Estimates, from a fitted model

# ML-estimated formation enthalpy [eV/atom]; ML-estimated modulus of compression [gigapascals]; ML-estimated total thermal conductivity [W/(cm K)]
Y5Al3 is -0.46 62 0.0222
K2ZnAs2S5 is -0.78 19 0.0109
K2AgSbBr6 is -1.16 20 0.00389
CeGeO4 (cerium(IV) germanate) is -2.84 170 0.080
Al3In is 0.02 66 1.39
Co3BAl3 is -0.47 180 0.155
ZnPt2 is -0.40 210 0.53
Cr3B2 is -0.38 270 0.330
Ir2ZrGa is -0.85 240 0.236
Mn3Tc2Br14 is -0.86 16 0.0103
DySbO3 is -2.71 69 0.0231
CsAg9Te5 is -0.25 41 0.00187
Ta9Co11 is -0.24 250 0.076
KSrReH10 is -0.28 22 0.0169
TiOs2 is -0.28 300 0.139
LaGe3 is -0.58 67 0.180
CaGaF5 is -3.50 62 0.0341
OsF4 (osmium tetrafluoride) is -1.68 28 0.0314
Hf5Pb3 is -0.36 100 0.051
ErIO is -2.99 41 0.0307
ZrCd3Se2Br6 is -1.18 23 0.0062
GeP4 is -0.05 40 0.105
Cs2Sr2I2N2O5 is -1.63 26 0.0083
CrAg2O3 is -1.19 90 0.0171
Ni12As5 is -0.31 170 0.122
La2GaFe is -0.33 48 0.0173
KFeI4 is -0.79 12 0.0076
Zr3Ga3N7 is -1.21 180 0.081
TeBr2 (tellurium dibromide) is -0.32 13 0.0097
Ce2Te is -1.12 46 0.0360
PrFO is -4.16 120 0.0490
MgGa2Zn is -0.14 63 0.51